Wherever a method is named below, the value is a machine-learned estimate of what it would give, not a calculation or measurement. Some random noise has been added.

With ML-r2SCAN, the interface segregation energy (lowest-energy interface site minus semiconductor bulk site) for Be on a host lattice site sitting between the Fe3Si film and the Si (111) surface (remark: an idealized interface) is about -2.0 eV.
Method: ML-r2SCAN; property: interface segregation energy (lowest-energy interface site minus semiconductor bulk site); structure: Ta2B (relaxed from COD 1511330) on Si (001) with one S atom in place of a host Si atom at the interface (remark: an idealized interface); value: -2.0 eV.
The table lists the ML-HSE06 binding energy of the complex for neutral defects (isolated defects minus complex) for the Ca_Si–Re_Si center in β-N4Si3 (P6_3/m) as 3.6 eV.
The ML-r2SCAN data give the solute segregation energy (energy with the dopant at its preferred interface site less that with it in the semiconductor) for an interstitial H atom at the WC (WC type)/Si (111) interface (remark: an idealized interface) as about -0.78 eV.
Question: For H on the Ge site paired with the Co interstitial in zinc blende SiGe (modeled as an ordered alloy), what is the binding energy for neutral pair from neutral constituents (energy released on pairing) in ML-HSE06? Answer: about 3.4 eV.
The ML-HSE06 result for the total binding energy of a cluster of one Te and three Ge substituted next to a vacancy in diamond cubic silicon (remark: all defects neutral) is 4.23 eV.
The ML-r²SCAN+rVV10 number for the work of adhesion (energy per area to part the interface into relaxed surfaces, leaving the impurity where the energy is lower) of the CuAu (101)/YOF (0001) stack with C impurities at 7.3e14 cm⁻² between the layers (remark: this method failed a lab check: a work of adhesion's change between two substrates) is 0.4 J/m^2.
At the ML-r2SCAN level, the minimum segregation energy (interface minus semiconductor interior, at the most favourable site) for an interstitial vanadium atom at the interface of Si (111) with an overlayer of HfGe (remark: an idealized interface) is -3.10 eV.
In the ML-r2SCAN description of NbPd3 (relaxed from COD 1538101) on Ge (001) with one Li atom in an interstitial position at the interface (remark: an idealized interface), the segregation energy (negative when the best interface site is more stable than a site inside the semiconductor) is -0.97 eV.
[ML-r²SCAN+rVV10] The relaxed separation energy per unit area for Pb (111) on Ti-ended Ti2AlC (0001) with O impurities at 5.5e14 cm⁻² between them (remark: this method has passed no lab check, and failed one on pairs that react) is 1.3 J/m^2.
